* Sc2IrGaS6 [P21/m], (20-1) surface, from the bulk band edges: ML-r²SCAN+rVV10 E_vac − E_VBM 5.78 eV
* amorphous Sb74Sr12Y8Al6 oxide: ML-r2SCAN (remark: a learned potential made the glass) energy of formation -2.15 eV atom⁻¹
* 1L PtSe2/RuAl (110): ML-r²SCAN+rVV10 with HSE06 band edges (remark: this method failed a lab check) barrier height Φ_Bn 1.11 eV
* Sr5Si3/GaN (000-1) interface: ML-r²SCAN with HSE06 band edges (remark: this method failed a lab check) barrier height Φ_Bn 1.44 eV
* AlGaAs2 [P-4m2, No. 115], As antisite on the Al site (As_Al): ML-DD-RSH-CAM (remark: further charges may be stable) acceptor ionization energy (0/-) 2.02 eV
* BePtBr6 [Ibam, No. 72]: ML-r2SCAN electronic dielectric permittivity ε_el (r2SCAN meta-GGA) 4.45
* (101)-oriented CrMn5Fe2 surface [I4/mmm, No. 139]: ML-r2SCAN work function Φ 3.86 eV
* CsAg5Te3 [P42/mnm, No. 136], Pd replacing Ag (Pd_Ag), defect formation energy minimized over growth conditions: ML-r²SCAN+rVV10 with HSE06 band edges (remark: further charges may be stable) defect formation enthalpy with the Fermi energy at midgap 0.66 eV
* Ga(TeO3)Cl [Pnma, No. 62]: ML-HSE06 predicted E_g 5.09 eV
* V (110) on a SiC (110) (zinc blende type) substrate: ML-r²SCAN+rVV10 (remark: this method failed a lab check) work of interfacial separation per unit area 4.57 J/m2
* monoclinic SrBi2O4 (100)/cubic PbSe (100): ML-r²SCAN+rVV10 (remark: this method failed a lab check) interface separation energy 0.33 J/m2
* amorphous As6Si9S65Te20: an ML model of a learned potential ρ 3.00 g/cm3